# Properties predicted by machine learning for known or invented materials (not first-principles results)

1. ordered ZnZr0.25Ti0.75N2 in P3m1: ML-DFT-HSE06 estimated band-gap energy 2.19 eV
2. elemental tin (Sn) in I41/amd, single zinc impurity atom: ML-DFT-r2SCAN solution energy E_sol (elemental solute reference) 0.35 eV
3. Im-3m Ta(110) on Fm-3m K2Te(111), fit 2: ML-r2SCAN+rVV10 with HSE06 band edges (remark: this method failed a lab check) electron injection barrier 0.11 eV
4. Mn3Nb2AlBO12 (013) surface in P212121: ML-r2SCAN+U ionisation energy 6.07 eV
5. cubic BaO (100) on a fcc Cu (110) substrate, fit 4: ML-r2SCAN+rVV10 (remark: this method failed a lab check) interfacial work of separation 1.19 J/m2
6. C4N4Te in P212121: ML-r2SCAN+rVV10 bulk modulus 11.7 GPa
7. HfVSi2O7 in C2, at 300 K: ML-r2SCAN+U κ_L (isotopically pure) 7.3 W/m-K
8. film of Pb on a-HfSiO4: ML-DFT-r2SCAN (remark: a learned potential made the glass; this method failed a lab check) effective work function of the metal on the dielectric 4.23 eV